Neural-network predictions (not simulated directly)

[ML-r²SCAN+rVV10 with HSE06 band edges] monolayer WSSe (S side down) on Au(110) (remark: this method failed a lab check): n-type barrier height = 0.48 eV
[ML-r²SCAN+rVV10 with HSE06 band edges] 1T-TaSe₂/single-layer HfSe₂ contact (remark: this method failed a lab check): n-type barrier height = 0.32 eV
[ML-r²SCAN+rVV10 with HSE06 band edges] monolayer SnSe2 on Sb(01-12) (remark: this method failed a lab check): n-type barrier height = 0.13 eV
[ML-r²SCAN+rVV10 with HSE06 band edges] monolayer BiOBr on Au(110) (remark: this method failed a lab check): n-type barrier height = -0.28 eV
[ML-r²SCAN+rVV10 with HSE06 band edges] Mo (100)/single-layer MoSSe (Se side down) contact (remark: this method failed a lab check): n-type barrier height = 0.82 eV
[ML-r²SCAN+rVV10 with HSE06 band edges] VSe₂/single-layer MoSSe (Se side down) contact (remark: this method failed a lab check): n-type barrier height = 1.45 eV
[ML-r²SCAN+rVV10 with HSE06 band edges] TaN (100)/single-layer WSe₂ contact (remark: this method failed a lab check): n-type barrier height = 0.44 eV
[ML-r²SCAN+rVV10 with HSE06 band edges] monolayer MoSi2N4 on Sn(101) (remark: this method failed a lab check): n-type barrier height = 0.44 eV